an ML model of a learned potential gives amorphous Al90Mg10 oxynitride with 27% N a density (d) of 2.95 g cm⁻³.